{"compound": "zirconium ditelluride (0001) on a tin dioxide (101) substrate", "method": "ML-r2SCAN+rVV10", "remark": "this method failed a lab check", "work of separation per unit area [J m-2]": 0.39}
{"compound": "Bi2Se3O10 (110) on an AgYTe2 (001) substrate", "method": "ML-r2SCAN+rVV10", "remark": "this method failed a lab check", "work of separation per unit area [J m-2]": 0.53}
{"compound": "magnesium germanium nitride (010) on a hexagonal boron nitride (0001) substrate", "method": "ML-r2SCAN+rVV10", "remark": "this method failed a lab check", "work of separation per unit area [J m-2]": 0.35}
{"compound": "dicobalt boride (110) on an indium monoselenide (0001) [P6_3/mmc] substrate, coincidence cell 2", "method": "ML-r2SCAN+rVV10", "remark": "this method failed a lab check", "work of separation per unit area [J m-2]": 1.30}
{"compound": "rhenium (10-10) on a Lu2WO6 (001) substrate", "method": "ML-r2SCAN+rVV10", "remark": "this method failed a lab check", "work of separation per unit area [J m-2]": 2.32}
{"compound": "Fm-3m AgBr(110) on I4/mmm Ba4As2O(001)", "method": "ML-r2SCAN+rVV10", "remark": "this method failed a lab check", "work of separation per unit area [J m-2]": 1.08}
{"compound": "gold (110) on a Nb2Se3 (10-1) substrate", "method": "ML-r2SCAN+rVV10", "remark": "this method failed a lab check", "work of separation per unit area [J m-2]": 0.96}
{"compound": "calcium telluride (100) on a sodium sulfide (110) substrate, coincidence cell 3", "method": "ML-r2SCAN+rVV10", "remark": "this method failed a lab check", "work of separation per unit area [J m-2]": 0.47}
{"compound": "Nb3Si2 (110) on an iridium (111) substrate", "method": "ML-r2SCAN+rVV10", "remark": "this method failed a lab check", "work of separation per unit area [J m-2]": 5.63}
{"compound": "hafnium disulfide (0001) on a GeAsSe (001) substrate", "method": "ML-r2SCAN+rVV10", "remark": "this method failed a lab check", "work of separation per unit area [J m-2]": 0.24}
{"compound": "lead zirconate (100) on a hexagonal molybdenum disulfide (0001) substrate, coincidence cell 2", "method": "ML-r2SCAN+rVV10", "remark": "this method failed a lab check", "work of separation per unit area [J m-2]": 0.27}
{"compound": "LaRu2 (110) on an indium phosphide (110) substrate", "method": "ML-r2SCAN+rVV10", "remark": "this method failed a lab check", "work of separation per unit area [J m-2]": 2.72}
{"compound": "copper monotelluride (001) on a gold(I) iodide (001) substrate", "method": "ML-r2SCAN+rVV10", "remark": "this method failed a lab check", "work of separation per unit area [J m-2]": 0.21}
{"compound": "Fm-3m Ni(110) on Pnma TiSi(001), fit 2", "method": "ML-r2SCAN+rVV10", "remark": "this method failed a lab check", "work of separation per unit area [J m-2]": 4.32}
{"compound": "Pnnm FeP2(101) on P63/mmc Ti(0001)", "method": "ML-r2SCAN+rVV10", "remark": "this method failed a lab check", "work of separation per unit area [J m-2]": 5.07}
{"compound": "barium selenide (100) on a cadmium oxide (100) substrate", "method": "ML-r2SCAN+rVV10", "remark": "this method failed a lab check", "work of separation per unit area [J m-2]": 0.65}
{"compound": "P-4m2 HgCdTe2(100) [zincblende (110)] on P63/mmc NiAs(10-10)", "method": "ML-r2SCAN+rVV10", "remark": "this method failed a lab check", "work of separation per unit area [J m-2]": 0.69}
{"compound": "P-6m2 WN(10-10) on Pnma CaSnO3(100), fit 2", "method": "ML-r2SCAN+rVV10", "remark": "this method failed a lab check", "work of separation per unit area [J m-2]": 1.70}
{"compound": "molybdenum disilicide (001) on a hafnium silicate (100) substrate", "method": "ML-r2SCAN+rVV10", "remark": "this method failed a lab check", "work of separation per unit area [J m-2]": 1.14}
{"compound": "hafnium (0001) on a CuAu3 (110) substrate", "method": "ML-r2SCAN+rVV10", "remark": "this method failed a lab check", "work of separation per unit area [J m-2]": 4.18}
{"compound": "boron carbide (010) on a cobalt(II) fluoride (100) substrate", "method": "ML-r2SCAN+rVV10", "remark": "this method failed a lab check", "work of separation per unit area [J m-2]": 2.06}
{"compound": "lead chlorofluoride (001) on a lithium triborate (100) substrate", "method": "ML-r2SCAN+rVV10", "remark": "this method failed a lab check", "work of separation per unit area [J m-2]": 0.35}
{"compound": "silver bromide (100) on a boron subphosphide (0001) substrate, coincidence cell 2", "method": "ML-r2SCAN+rVV10", "remark": "this method failed a lab check", "work of separation per unit area [J m-2]": 1.74}
{"compound": "thallium(I) oxide (0001) on a Zr2InN (0001) substrate", "method": "ML-r2SCAN+rVV10", "remark": "this method failed a lab check", "work of separation per unit area [J m-2]": 1.80}
{"compound": "Ti3Se4 (10-10) on a polar orthorhombic zirconia (110) substrate", "method": "ML-r2SCAN+rVV10", "remark": "this method failed a lab check", "work of separation per unit area [J m-2]": 1.62}
{"compound": "sodium chloride (100) on a tin dioxide (100) substrate", "method": "ML-r2SCAN+rVV10", "remark": "this method failed a lab check", "work of separation per unit area [J m-2]": 0.37}
{"compound": "dizirconium silicide (001) on a nickel disilicide (111) substrate", "method": "ML-r2SCAN+rVV10", "remark": "this method failed a lab check", "work of separation per unit area [J m-2]": 3.61}
{"compound": "mercuric fluoride (100) on a niobium phosphide (001) substrate", "method": "ML-r2SCAN+rVV10", "remark": "this method failed a lab check", "work of separation per unit area [J m-2]": 4.84}
{"compound": "Im-3m Fe(110) on Cmc21 HfGeTe4(010)", "method": "ML-r2SCAN+rVV10", "remark": "this method failed a lab check", "work of separation per unit area [J m-2]": 1.49}
{"compound": "Y5Si3 (10-10) on a barium trisulfide (100) substrate", "method": "ML-r2SCAN+rVV10", "remark": "this method failed a lab check", "work of separation per unit area [J m-2]": 3.44}
{"compound": "zinc tin phosphide (100) on a strontium sulfide (100) substrate", "method": "ML-r2SCAN+rVV10", "remark": "this method failed a lab check", "work of separation per unit area [J m-2]": 0.41}
{"compound": "ruthenium (10-10) on a zinc monoarsenide (100) substrate", "method": "ML-r2SCAN+rVV10", "remark": "this method failed a lab check", "work of separation per unit area [J m-2]": 3.05}